Predictions of a model fitted to DFT for real and hypothetical materials (not simulated directly).

[ML-r2SCAN+rVV10] C2H14B2N2 (space group P21/c): single-crystal elastic constant C13 = 8 GPa
[ML-r2SCAN] SrCuTeF (space group P4/nmm): single-crystal elastic constant C13 = 44 GPa
[ML-r2SCAN] Y6W (space group R-3): single-crystal elastic constant C13 = 28 GPa
[ML-r2SCAN] Mn2LaCo2O7 (space group Imm2): single-crystal elastic constant C13 = 122 GPa
[ML-r2SCAN] Dy2Ni12P7 (space group P-6): single-crystal elastic constant C13 = 132 GPa
[ML-r2SCAN+U+rVV10] Mn2Ag3H4Xe3F26 (space group P21): single-crystal elastic constant C13 = 15 GPa
[ML-r2SCAN] Zn8Ni (space group I4/mmm): single-crystal elastic constant C13 = 96 GPa
[ML-r2SCAN+rVV10] La2Ag2TeSe3 (space group Cm): single-crystal elastic constant C13 = 40 GPa
[ML-r2SCAN] La5Ta6Nb9O45 (space group C2/m): single-crystal elastic constant C13 = 103 GPa
[ML-r2SCAN] V5Ir (space group Cmmm): single-crystal elastic constant C13 = 171 GPa
[ML-r2SCAN] NaLiB2C2 (space group P63/mmc): single-crystal elastic constant C13 = 8 GPa
[ML-r2SCAN] Li4ThPdPt (space group Pbam): single-crystal elastic constant C13 = 39 GPa
[ML-r2SCAN] La3HfZr3TiRh4 (space group P4mm): single-crystal elastic constant C13 = 69 GPa
[ML-r2SCAN] Sr13Sb6PdO30 (space group P21): single-crystal elastic constant C13 = 67 GPa
[ML-r2SCAN] Y7Co2S2 (space group Imm2): single-crystal elastic constant C13 = 42 GPa
[ML-r2SCAN] HoRuB2 (space group Pnma): single-crystal elastic constant C13 = 132 GPa
[ML-r2SCAN] Ca2Rh3Sn5 (space group P63/mmc): single-crystal elastic constant C13 = 62 GPa
[ML-r2SCAN] NaTaN2 (space group I-42d): single-crystal elastic constant C13 = 73 GPa
[ML-r2SCAN] Sr4ZrSb5 (space group I4/mmm): single-crystal elastic constant C13 = 19 GPa
[ML-r2SCAN] Lu2Co12Sb7 (space group P-6): single-crystal elastic constant C13 = 88 GPa
[ML-r2SCAN] Zr33In4Fe7Ir23 (space group P4/mmm): single-crystal elastic constant C13 = 133 GPa
[ML-r2SCAN] Sr8SnAl2 (space group C2/m): single-crystal elastic constant C13 = 11 GPa
[ML-r2SCAN] Ca3Ga3PdRu2WAu2 (space group Pmm2): single-crystal elastic constant C13 = 67 GPa
[ML-r2SCAN] Th2Zr2Mg (space group I4/mmm): single-crystal elastic constant C13 = 50 GPa
[ML-r2SCAN] BaMgInGa2 (space group I-4m2): single-crystal elastic constant C13 = 28 GPa
[ML-r2SCAN] Ni2PdIn8 (space group P4/mmm): single-crystal elastic constant C13 = 59 GPa
[ML-r2SCAN] ThMg2Ni9 (space group R-3m): single-crystal elastic constant C13 = 93 GPa
[ML-r2SCAN] Th3SiN2 (space group P6122): single-crystal elastic constant C13 = 88 GPa
[ML-r2SCAN+rVV10] Ge8Bi4O3 (space group I4/mmm): single-crystal elastic constant C13 = 24 GPa
[ML-r2SCAN+rVV10] K2Ba6Sb5HO (space group I4/mcm): single-crystal elastic constant C13 = 15 GPa
[ML-r2SCAN] SrMnRhGe2 (space group I-4m2): single-crystal elastic constant C13 = 54 GPa
[ML-r2SCAN] Ca2RuSi2O8 (space group C2/m): single-crystal elastic constant C13 = 75 GPa